compound  symmetry  system  functional  remark  result
SrGaBiO₅  P1̄  -  ML-r²SCAN  -  electron effective mass 0.43 mₑ
Ba₇Hf₄O₁₅(101)  I4/mmm  -  ML-r2SCAN+U  -  E_vac − E_VBM 4.24 eV
Ca₂Zr₃O₈  C2/m  -  ML-r²SCAN  -  electron effective mass 1.22 mₑ
a-W₀.₈₉B₀.₁₁O₁.₄₁₈N₀.₉₄₅  -  -  ML-r2SCAN+rVV10  a learned potential made the glass  dens. 7.31 g/cc
ScBa₃Sb₅Se₆S₆  Cm  -  ML-HSE06  -  estimated energy gap 1.59 eV
CaMn₄Se₈(101̄4)  R3̄m  -  ML-r2SCAN+rVV10  -  work function 5.29 eV
amorphous Al54La26Ta20 oxide  -  -  ML-r²SCAN  a learned potential made the glass  estimated Eg (with band tails) 4.13 eV
BeCu₃O₄  Pm3̄m  neutral Vac_O, O-rich  ML-r2SCAN+U  -  energy of formation 2.41 eV